K2MgS4Zr (space group Cm) by ML-r2SCAN meta-GGA → E_f -1.70 eV atom⁻¹
gallium iodate (space group P63), N_O defect by ML-HSE06 hybrid DFT (remark: further charges may be stable) → charge-state transition level (+1/0) referenced to the VBM 1.65 eV